Estimated by a model fitted to DFT

formula	symmetry	system	method	result
beta-Si3N4	-	complex of silver at a silicon site and rhenium on the silicon site	ML-HSE06	binding energy evaluated at the conduction band's bottom -1.82 eV
baddeleyite (ZrO2)	-	W substituting for Zr next to an extra, interstitial Fe atom	ML-estimated HSE06	binding energy (positive if they attract) (between neutral defects) 0.39 eV
α-Al2O3	-	Ta occupying one Al site paired with N substituting for O at nearest-neighbour distance	ML-HSE06	association energy for N_O(-1) + Ta_Al(0) → N_O–Ta_Al(-1) 0.36 eV
cubic BN	-	extra, interstitial Ni atom beside Hf at a B site	ML-estimated HSE06	binding energy (positive if they attract) (Hf_B(+1) + Ni_i(+2) → Hf_B–Ni_i(+3)) -1.12 eV
bulk 2H-MoS2	-	extra, interstitial potassium atom beside interstitial hydrogen	ML-HSE06	defect-pair binding energy for H_i(-1) + K_i(+1) → H_i–K_i(0) 0.78 eV
β-Ga2O3	C2/m	1NN complex of a single Zr atom replacing Ga with the Mn_i defect	ML-HSE06	charge-neutral pair binding energy 0.04 eV
crystalline InGaZnO4, with Ga and Zn ordered in rows	-	substitutional Fe on the Zn site in the first coordination shell of one Fe atom in an interstitial position	ML-estimated HSE06	binding energy (positive if they attract) (Fe_Zn(+1) + Fe_i(+3) → Fe_Zn–Fe_i(+4)) -0.93 eV
polar orthorhombic HfO2	-	Al occupying one Hf site directly beside one Co atom in an interstitial position	ML-estimated HSE06	binding energy associated with Al_Hf(-1) + Co_i(+3) → Al_Hf–Co_i(+2) 1.67 eV
HfZrO4	Pc	complex of Fe in place of one Zr atom and Sr replacing a Hf atom, an ordered alloy	ML-HSE06	charge-neutral pair binding energy 0.84 eV
wurtzite AlN	-	complex of As substituting for Al and Ga replacing a N atom	surrogate HSE06	binding energy of the complex formed via As_Al(+2) + Ga_N(+4) → As_Al–Ga_N(+6) -2.24 eV
zinc-blende GaAs	-	one H atom in an interstitial position paired with one Na atom in place of a host Ga atom at nearest-neighbour distance	ML-HSE06	binding energy (positive if they attract) (between neutral defects) 2.32 eV
cubic diamond (C)	-	nearest-neighbor pair of interstitial manganese and tin on the carbon site	ML-estimated HSE06	binding energy (positive if they attract) (Sn_C(0) + Mn_i(-1) → Sn_C–Mn_i(-1)) 1.03 eV